Surrogate-model predictions

cubic OsSi (100)/monoclinic Zn₂V₂O₇ (110) junction by ML-estimated r2SCAN+rVV10 -> work of separation 1.6 J/m^2
Cr (110) in contact with YPO₄ (100) (zircon type) by ML-estimated r2SCAN+rVV10 (remark: this method failed a lab check: a work of adhesion's change between two substrates) -> work of separation 1.18 J/m^2
hexagonal ThIr₅ (10-10)/cubic NbRh₃ (100) junction by ML-estimated r2SCAN+rVV10 -> work of separation 5.11 J/m^2
tetragonal MoSi₂ (110)/hexagonal Co (0001) junction by ML-estimated r2SCAN+rVV10 -> work of separation 4.24 J/m^2